Estimated by a model fitted to DFT

ML-predicted HSE06 gives a vacant O site paired with a Zn substitutional on Si in alpha-quartz SiO2 (space group P3_221) a complex binding energy (energy released on pairing) for (Zn_Si–Vac_O)^- formed from Zn_Si^- + Vac_O^0 of 3.25 eV.
ML-HSE06 predicts that a H interstitial paired with a Ca substitutional on Zn in zinc-blende ZnSe has a complex binding energy (energy released on pairing) for (Ca_Zn–H_i)^- formed from Ca_Zn^0 + H_i^- of 0.23 eV.
surrogate HSE06 gives interstitial N paired with a vacant Ga site in α-GaN a complex binding energy (energy released on pairing) for (Vac_Ga–N_i)^2+ formed from Vac_Ga^+ + N_i^+ of 3.9 eV.
surrogate HSE06 gives a Ni interstitial paired with a Li interstitial in diamond cubic Si (space group Fd-3m) a complex binding energy (energy released on pairing) for Fermi level in the middle of the gap of 0.08 eV.
surrogate HSE06 gives a Ni interstitial paired with a Be substitutional on Hf in m-HfO2 a complex binding energy (energy released on pairing) for (Be_Hf–Ni_i)^2+ formed from Be_Hf^0 + Ni_i^2+ of 2.26 eV.
ML-predicted HSE06 gives B on C's site next to Zr on C's site in 4H-SiC (space group P63mc) a complex binding energy (energy released on pairing) for Fermi level at the conduction band minimum of 0.12 eV.
surrogate HSE06 gives Fe on Ga's site next to interstitial N in beta-Ga2O3 (space group C2/m) a complex binding energy (energy released on pairing) for (Fe_Ga–N_i)^2- formed from Fe_Ga^- + N_i^- of -0.1 eV.
ML-estimated HSE06 gives a Ni interstitial paired with a K interstitial in rutile GeO2 (space group P4_2/mnm) a complex binding energy (energy released on pairing) for neutral defects of 0.24 eV.
ML-HSE06 gives a Zr substitutional on Al paired with a Nb substitutional on Al in theta-Al2O3 a complex binding energy (energy released on pairing) for Fermi level at the conduction band minimum of 0.83 eV.
ML-estimated HSE06 predicts that a Sc substitutional on Al paired with a C substitutional on Al in w-AlN has a complex binding energy (energy released on pairing) for (C_Al–Sc_Al)^+ formed from C_Al^+ + Sc_Al^0 of 0.29 eV.
ML-HSE06 predicts that a Ni interstitial paired with a vacant O site in c-In2O3 has a complex binding energy (energy released on pairing) for (Vac_O–Ni_i)^0 formed from Vac_O^+ + Ni_i^0 + e⁻ of 0.74 eV.
surrogate HSE06 gives a Zn substitutional on Ga paired with a La substitutional on Ga in zinc-blende GaSb a complex binding energy (energy released on pairing) for (La_Ga–Zn_Ga)^- formed from La_Ga^0 + Zn_Ga^- of 0.04 eV.
ML-predicted HSE06 gives Fe on Sn's site next to a vacancy of O in rutile SnO2 (space group P42/mnm) a complex binding energy (energy released on pairing) for neutral defects of 0.21 eV.
surrogate HSE06 gives a vacant O site paired with an I substitutional on O in rock-salt MgO a complex binding energy (energy released on pairing) for neutral defects of 1.1 eV.
estimated HSE06 gives a Sr substitutional on B paired with a Ga substitutional on N in h-BN (space group P6_3/mmc) a complex binding energy (energy released on pairing) for Fermi level at the valence band maximum of 4.49 eV.
surrogate HSE06 gives a Ni interstitial paired with substitutional Ag in diamond-cubic Ge (space group Fd-3m) a complex binding energy (energy released on pairing) for neutral defects of 0.79 eV.